Please note that all values here are machine-learned estimates of the indicated method's results, not actual calculations or measurements. Some random noise has been added.

Evaluating the relaxed interfacial work of separation for In(101) on N-ended TaN(0001) (tungsten carbide structure) with 4.5 atoms/nm² of Cl where the two meet (remark: this method has passed no lab check, and failed one on pairs that react) with ML-predicted r2SCAN+rVV10 gives 1.7 J/m².
We consider a pair of adjacent defects in SiGe, ordered as zinc blende (the real alloy is random) comprising a single Zr interstitial and the N interstitial, for which the ML-predicted HSE06 neutral binding energy (referenced to the two isolated neutral defects, positive if pairing is favoured) is 2.2 eV.
The short answer is that the ML-predicted HSE06 neutral-state binding energy for C at a site normally held by Ge adjacent to a substitutional Zn atom in Ge is about 0.6 eV.
In this work, the pairing energy (isolated neutral defects minus neutral pair, positive if bound) for the 1NN complex of the Re-on-Ge substitution with the Re-on-Ge substitution in Ge at the ML-predicted HSE06 level is 1.96 eV.
The ML-predicted r2SCAN result for the interface segregation energy (lowest-energy interface site minus semiconductor bulk site) of an interface between Ni2Ga3 and Si(001) containing the Cr_i defect (remark: an idealized interface) is -2.1 eV.
For YGa on Si(111) with S at an interstitial site at the interface (remark: an idealized interface), the segregation energy per atom (most stable interface position minus a position inside the semiconductor) at the ML-predicted r2SCAN level of theory is -5.4 eV.
If ML-predicted HSE06 is used for a dopant-vacancy complex of composition Sb3BiV in silicon (remark: all defects neutral), the resulting total binding energy is about 6.4 eV.
Question: For Zn occupying one Al site and one O atom in an interstitial position in adjacent positions in the AlAs lattice, what is the binding energy (drop in energy from two distant neutral defects to one neutral pair) in ML-predicted HSE06? Answer: 0.41 eV.
Within the ML-predicted r2SCAN approximation, the best-site segregation energy for an interstitial O atom where LaRu2 meets Ge(001) (remark: an idealized interface) takes the value -3.0 eV.
The binding energy (neutral pair relative to its separate neutral parts, positive if bound) that ML-predicted HSE06 assigns to the 1NN complex of Mn at a site normally held by Te with the W-on-Te substitution in monolayer MoTe2 is 1.1 eV.
ML-predicted HSE06 binding energy (neutral pair relative to its separate neutral parts, positive if bound) for the Sn monovacancy in the first coordination shell of substitutional Ag on the Sn site in SnO2 (P42/mnm): 0.7 eV.
Checked the ML-predicted HSE06 binding energy (drop in energy from two distant neutral defects to one neutral pair) for Mg substituting for Ce directly beside an extra W atom between lattice sites in fluorite CeO2 and got 3.8 eV.
Within ML-predicted r2SCAN, the relaxed adhesion energy (work per area to split the interface, minimized over which surface keeps the impurity) for the interface between In(101) and ZrC(110) (rock salt structure) containing 1.4e15 atoms/cm² of S (remark: not checked against measurements) comes to about 1.1 J/m2.
Applied to the RuAl(110)/Mg-ended cubic perovskite-type KMgF3(001) interface after the addition of Cl at 7.4 atoms per nm² (remark: not checked against measurements), ML-predicted r2SCAN gives the interfacial work of separation (both surfaces relaxed, impurity retained by the one that binds it more strongly) as 0.1 J/m².
Next is the 1NN complex of an extra Li atom between lattice sites with Mn at an interstitial site in β-Ga2O3, where ML-predicted HSE06 puts the binding energy (neutral pair relative to its separate neutral parts, positive if bound) at about 0.9 eV.
Result for substitutional S on the Si site immediately neighbouring the Mn_i defect in Si (Fd-3m), ML-predicted HSE06 level, binding energy (drop in energy from two distant neutral defects to one neutral pair): about 1.2 eV.
What does ML-predicted r2SCAN give for the bulk-to-interface segregation energy of the B-on-Si substitution at the interface that Si(001) forms with amorphous Sn0.6Zn0.4O1.6 (remark: an idealized interface; a learned potential made the glass)? -1.0 eV.
ML-predicted r2SCAN+rVV10 predicts the work of separation (relaxed, with the impurity staying on whichever surface gives the lower energy) for Ga(010)/4H-type SiC(11-20) with 1.9e14 Mn atoms per square centimetre between film and substrate (remark: this method failed its lab check) to be 2.2 J/m².
